Estimates from a network trained on simulations for known or invented materials (not first-principles results).

ML-hybrid DFT (HSE06) run on Cu1 In1 Ni1 S3 in P212121, Gd dopant on a Ni site (remark: further charges may be stable; 4f levels left out) finished: trap level Et − Ev (0/−1) = 1.4 eV
ML-hybrid DFT (HSE06) run on Ba1 Cu2 S4 Sn1 in P3121, N dopant on a S site (remark: further charges may be stable) finished: trap level Et − Ev (0/−1) = 0.6 eV